# A fitted model's guesses

With ML-hybrid DFT (HSE06), we obtain for monoclinic ScCu2B4WO12 (C2/m, No. 12) an optical dielectric constant of 3.91.
Calculations on monoclinic Be2MgCaH8 (C2, No. 5) with ML-DFT (r2SCAN) yield an optical dielectric constant of 3.49.
With ML-DFT (r2SCAN), we obtain for cubic IrAsSe (P213, No. 198) a clamped-ion permittivity ε∞ computed with the r2SCAN functional of 15.1.
Calculations on orthorhombic W2Ni2TiSc2O12 (C222, No. 21) with ML-hybrid DFT (HSE06) yield an optical dielectric constant of 5.17.
Calculations on cubic RaKH3 (Pm-3m, No. 221) with ML-DFT (r2SCAN) yield an optical dielectric constant of 3.28.
Calculations on LiSr2Cd2As3 (P63/mmc) with ML-DFT (r2SCAN) yield a clamped-ion permittivity ε∞ computed with the r2SCAN functional of 9.8.
With ML-DFT (r2SCAN), we obtain for cubic FeNbSb (F-43m, No. 216) an optical dielectric constant of 22.8.
Calculations on monoclinic Ti2AlLiO6 (Cm, No. 8) with ML-DFT (r2SCAN) yield an optical dielectric constant of 4.44.
Calculations on Cs4Hg3F10 (Cmce) with ML-DFT (r2SCAN) yield an optical dielectric constant of 2.66.
With ML-DFT (r2SCAN), we obtain for monoclinic Be8BCl3F16 (P2, No. 3) a clamped-ion permittivity ε∞ computed with the r2SCAN functional of 1.91.
Calculations on monoclinic CsNa2Be6B5Te15 (C2, No. 5) with ML-DFT (r2SCAN) yield a clamped-ion permittivity ε∞ computed with the r2SCAN functional of 6.24.
With ML-hybrid DFT (HSE06), we obtain for hexagonal AgZn2BrO2 (P6222, No. 180) an optical dielectric constant of 4.23.
With ML-DFT (r2SCAN), we obtain for rhombohedral SrTiB2O6 (R-3, No. 148) an optical dielectric constant of 3.70.
Calculations on monoclinic Au2SrCl8 (Cm, No. 8) with ML-DFT (r2SCAN) yield an optical dielectric constant of 3.51.
Calculations on orthorhombic SbInO3 (Pnma, No. 62) with ML-hybrid DFT (HSE06) yield an optical dielectric constant of 5.07.
With ML-DFT (r2SCAN), we obtain for MnThU3N8 (I4mm) a clamped-ion permittivity ε∞ computed with the r2SCAN functional of 13.5.